fcc Cr, Ti in dilute solid solution by ML-r2SCAN → heat of solution with respect to the pure elemental solute 0.35 eV
ML WSSe (Se side down) contacted by Tl(0001) by ML-r²SCAN+rVV10 → unrelaxed work of adhesion 0.41 J/m2